Estimates for ideal, clean interfaces

crystal; theory; remark; result
Pnma tin selenide (100) on P4₂/mnm nickel fluoride (100); estimated r2SCAN+rVV10; -; work of separation per unit area 0.39 J/m2
Pnnm Pd₂B (101) on P6₃/mmc Hf₃Al₃C₅ (0001); estimated r2SCAN+rVV10; -; work of separation per unit area 3.38 J/m2
Tl(0001) on HfO2(111) (baddeleyite structure); estimated r2SCAN+rVV10; this method failed a lab check: a work of adhesion's change between two substrates; interface separation energy 0.5 J/m2
P63/mmc Ti(0001) on I4/mmm Gd2BiO2(101); estimated r2SCAN+rVV10; -; work of separation per unit area 2.92 J/m2
Cmcm nickel monoboride (110) on Pm3̄m Ti₃InN (100); estimated r2SCAN+rVV10; -; work of separation per unit area 4.3 J/m2
Pm3̄m Pd₃Sn (100) on Cmce cobalt digermanide (111); estimated r2SCAN+rVV10; -; work of separation per unit area 3.5 J/m2
Fm3̄m aluminum (100) on I4/mmm zirconium dihydride (101); estimated r2SCAN+rVV10; -; work of separation per unit area 2.12 J/m2
Pm3̄m SrTl (111) on Fd3̄m magnesium orthogermanate (111); estimated r2SCAN+rVV10; this method failed a lab check: work of separation; work of separation per unit area 2.2 J/m2
Pm-3m SrHg(110) on P21/c LaTaO4(001); estimated r2SCAN+rVV10; this method failed a lab check: work of separation; work of separation per unit area 1.24 J/m2
Pm3̄m VRh₃ (100) on P6₃/mmc nickel arsenide (101̄0); estimated r2SCAN+rVV10; -; work of separation per unit area 3.33 J/m2
Im3̄m niobium (111) on Pm3̄m scandium fluoride (110); estimated r2SCAN+rVV10; this method failed a lab check: work of separation; work of separation per unit area 1.23 J/m2
P4/mmm TiAlN₂ (110) [rock salt (100)] on I4/mmm NbGa₃ (001); estimated r2SCAN+rVV10; -; work of separation per unit area 1.74 J/m2
Fm3̄m actinium (100) on P6₃mc lead iodide (0001) [4H polytype]; estimated r2SCAN+rVV10; this method failed a lab check: work of separation; work of separation per unit area 1.04 J/m2
barium (110)/Ca-terminated calcium zirconate (010) (orthorhombic perovskite structure); estimated r2SCAN+rVV10; this method failed a lab check: a work of adhesion's change between two substrates; interface separation energy 0.75 J/m2
Fm3̄m sodium bromide (100) on P4₃2₁2 yttrium pyrogermanate (001); estimated r2SCAN+rVV10; -; work of separation per unit area 0.5 J/m2
I4/mcm Ta5Si3(110) on Im-3m Ta(110); estimated r2SCAN+rVV10; -; work of separation per unit area 4.59 J/m2
strontium (111)/tantalum pentoxide (111) (B-type pentoxide structure); estimated r2SCAN+rVV10; this method failed a lab check: a work of adhesion's change between two substrates; interface separation energy 1.57 J/m2
P4/mmm CuAu (001) on R3̄m copper aluminum oxide (011̄2); estimated r2SCAN+rVV10; this method failed a lab check: work of separation; work of separation per unit area 1.44 J/m2
ruthenium aluminide (110)/YB-terminated yttrium diboride (112̄1) (aluminium diboride structure); estimated r2SCAN+rVV10; this method has passed no lab check, and failed one on pairs that react; interface separation energy 3.85 J/m2
I4̄2d cadmium germanium arsenide (110) on I4̄2d zinc tin arsenide (110); estimated r2SCAN+rVV10; -; work of separation per unit area 1.47 J/m2
P6₃/mmc chromium aluminum carbide (0001) on Fm3̄m cesium hexachloroplumbate(IV) (110); estimated r2SCAN+rVV10; this method failed a lab check: work of separation; work of separation per unit area 1.92 J/m2
Fm3̄m PaAs (100) on Fm3̄m vanadium nitride (100); estimated r2SCAN+rVV10; -; work of separation per unit area 1.81 J/m2
P63/mmc Er(0001) on Pm-3m HoTl(100); estimated r2SCAN+rVV10; -; work of separation per unit area 2.64 J/m2
Pm3̄m TiIr₃ (110) on P6₃/mmc thallium indium disulfide (101̄2); estimated r2SCAN+rVV10; this method failed a lab check: work of separation; work of separation per unit area 2.55 J/m2